Calculated results with some random noise added

## monoclinic HfO2 in P21/c, Ti on Hf's site next to Zr on Hf's site
approximate HSE results
binding energy (positive if they attract) (Ti_Hf(+1) + Zr_Hf(0) → Ti_Hf–Zr_Hf(+1)): 0.01 eV

## zinc oxide ZnO, interstitial Mo diffusion, charge state +3, unpaired electrons: 3
approximate r²SCAN results
remark: In r2SCAN a form with the displaced host atom further from the guest, or the host further rearranged, lies up to 0.2 eV below the lowest compact form
migration barrier (within the (0 0 1) plane): 1.29 eV

## cubic calcium fluoride CaF2 in Fm-3m, interstitial W diffusion, fluorite-type, charge state +2
approximate r²SCAN results
remark: 4 of the search's elastic bands or relaxations gave no result, which could hide a lower path; r2SCAN's barrier changed by -0.58 eV from the smaller supercell to the larger, so it may not be converged in the cell's size; The program warned of excitonic_instability at the lowest form or on the highest hop, so an electronic state may not be the lowest; At the highest saddle the closed shell isn't the lowest electronic state
migration barrier (in all three dimensions): 3.48 eV

## A-La2O3, F dopant on an O site next to a Zr dopant on a La site
approximate HSE results
transition level above valence band (+2/+1): 4.28 eV

## α-Al2O3 in R-3c, Si dopant on an Al site next to a vacant Al site
approximate HSE results
remark: Si_Al–v_Al can rearrange into a lower defect; v_Al can rearrange into a lower defect
binding energy (positive if they attract) (between neutral defects): 7.64 eV

## tetragonal HfSiO4 in I41/amd, interstitial Mo diffusion, zircon-type, charge state +2, unpaired electrons: 2
approximate r²SCAN results
migration barrier (along [0 0 1]): 0.77 eV

## 3C-SiC, C on the Si site next to a vacant Si site
approximate HSE results
remark: C_Si–v_Si(+1) can rearrange into a lower defect; C_Si–v_Si can rearrange into a lower defect
transition level above valence band (+1/0): 0.46 eV

## β-Ga2O3 in C2/m, Zn on Ga's site next to Zr on Ga's site
approximate HSE results
binding energy (positive if they attract) (between neutral defects): 4.15 eV

## monoclinic ZrO2 in P21/c, Al dopant on a Zr site next to a vacant O site
approximate HSE results
remark: at or just beyond a band edge in HSE06
transition level above valence band (-1/-2): 5.3 eV

## gallium nitride GaN, vacant Ga site next to the H interstitial
approximate HSE results
binding energy (positive if they attract) (v_Ga(0) + H_i(+1) → v_Ga–H_i(+1)): 2.69 eV

## Si, single vacancy next to the Li interstitial
approximate HSE results
remark: the atom fills the vacancy
transition level above valence band (-1/-2): 1.07 eV

## cubic Y2O3 in Ia-3, interstitial H next to interstitial H
approximate HSE results
binding energy (positive if they attract) (H_i(-1) + H_i(+1) → H_i–H_i(0)): 0.63 eV

## zinc-blende InP in F-43m, Sn on In's site next to a vacancy of In
approximate HSE results
remark: Sn_In–v_In(0) can rearrange into a lower defect; Sn_In–v_In can rearrange into a lower defect; v_In can rearrange into a lower defect
binding energy (positive if they attract) (Sn_In(+1) + v_In(-1) → Sn_In–v_In(0)): 0.55 eV

## wurtzite AlN in P63mc, Sc on Al's site next to Ti on Al's site
approximate HSE results
binding energy (positive if they attract) (Sc_Al(0) + Ti_Al(0) → Sc_Al–Ti_Al(0)): 0.27 eV

## monoclinic hafnium zirconium oxide HfZrO4 in Pc, La dopant on a Hf site next to a N dopant on an O site, ordered mixed crystal
approximate HSE results
binding energy (positive if they attract) (La_Hf(-1) + N_O(-1) → La_Hf–N_O(-2)): -0.35 eV

## CuAu-I ordered InGaAs2 in P-4m2, C on As's site next to Sn on In's site, an ordered alloy
approximate HSE results
binding energy (positive if they attract) (between neutral defects): 0.48 eV

## cubic In2O3, vacant In site next to the F interstitial
approximate HSE results
remark: v_In–F_i(0) can rearrange into a lower defect; the host may rearrange around v_In–F_i(0); v_In–F_i can rearrange into a lower defect; F_i can rearrange into a lower defect
binding energy (positive if they attract) (v_In(0) + F_i(0) → v_In–F_i(0)): 0.57 eV

## InGaZnO4 in P2/m, Sn on Ga's site next to Sn on Ga's site, an ordered alloy
approximate HSE results
binding energy (positive if they attract) (Fermi level at the conduction band's bottom): -0.12 eV

## hexagonal BN in P63/mmc, interstitial Ru diffusion, hexagonal, charge state +1, unpaired electrons: 1
approximate r²SCAN results
remark: If the spin changes on the way, to 3 unpaired electrons, the barrier in r2SCAN could be as low as 1.15 eV; If the spin changes on the way, to 3 unpaired electrons, the barrier in HSE06 could be as low as 1.23 eV
migration barrier (within the (0 0 1) plane): 1.62 eV

## rhombohedral AlLaO3 in R-3c, Mg dopant on an Al site next to a vacant Al site
approximate HSE results
remark: the host may rearrange around Mg_Al–v_Al(0)
binding energy (positive if they attract) (between neutral defects): 1.71 eV